Estimates for ideal, clean interfaces

ML-predicted r2SCAN+rVV10 predicts that Pnma Ni2Si(001) on P63/mmc WSe2(0001) (remark: this method failed a lab check: work of separation) has an interface separation energy of 0.9 J/m2.
ML-predicted r2SCAN+rVV10 predicts that WSi₂ (001)/VRh₃ (110) has an interface separation energy of 5 J/m2.